- tetragonal SrBaSi (P4/nmm): ML-r2SCAN meta-GGA electronic contribution to the dielectric constant from r2SCAN 14.3
- Ge7TiS16 (P1): ML-r²SCANh ε_∞ 5.30
- orthorhombic Li2ZnBr4 (lithium zinc bromide) (Pmn21): ML-r²SCAN and r²SCAN+rVV10 ε_∞ 3.08
- triclinic PtO5Se (P-1): ML-HSE06 hybrid DFT ε_∞ 5.19